compound  space group  system  method  remark  result
Mg2ZnTe3  Cmc21  -  ML-r2SCAN  -  formation energy per atom -0.9 eV atom⁻¹
tetragonal CoNb2Ge  P42/mnm, #136  -  ML-r2SCAN  -  formation energy per atom -0.3 eV atom⁻¹
orthorhombic Pb2YAuTe2S3  Pmmn, #59  at 300 K  ML-r²SCAN+rVV10  -  lattice thermal conductivity κ_pure of isotopically pure material 1.0 W m-1 K-1
two-layer Ti5P2Se4  -  -  ML-r²SCAN+rVV10  this method failed a lab check  work of separation W_sep 0.39 J/m²